Output of a DFT surrogate for materials that may not exist

[ML-r²SCAN+rVV10] stack of two NiSeS3 monolayers (remark: this method failed a lab check): work of adhesion (Wad) = 0.321 J m-2
[ML-r²SCAN+rVV10] stack of two CsF(H2O)2 monolayers (remark: this method failed a lab check): work of adhesion (Wad) = 0.534 J m-2
[ML-r²SCAN+rVV10] stack of two SeAs monolayers (remark: this method failed a lab check): work of adhesion (Wad) = 0.299 J m-2
[ML-r²SCAN+rVV10] stack of two PbI4O12 monolayers (remark: this method failed a lab check): work of adhesion (Wad) = 0.693 J m-2
[ML-r²SCAN+rVV10] stack of two NbRuTe4 monolayers (remark: this method failed a lab check): work of adhesion (Wad) = 0.372 J m-2
[ML-r²SCAN+rVV10] stack of two ThS2 monolayers (remark: this method failed a lab check): work of adhesion (Wad) = 0.353 J m-2
[ML-r²SCAN+rVV10] stack of two TaTe4Cl monolayers (remark: this method failed a lab check): work of adhesion (Wad) = 0.308 J m-2
[ML-r²SCAN+rVV10] stack of two NaInI4O12 monolayers (remark: this method failed a lab check): work of adhesion (Wad) = 0.756 J m-2
[ML-r²SCAN+rVV10] stack of two VO(OH)2 monolayers (remark: this method failed a lab check): work of adhesion (Wad) = 0.933 J m-2
[ML-r²SCAN+rVV10] bilayer NiSeO3 (remark: this method failed a lab check): work of adhesion (Wad) = 0.344 J m-2
[ML-r²SCAN+rVV10] bilayer NaNbCl6 (remark: this method failed a lab check): work of adhesion (Wad) = 0.219 J m-2
[ML-r²SCAN+rVV10] stack of two ZnSbSe3 monolayers (remark: this method failed a lab check): work of adhesion (Wad) = 0.326 J m-2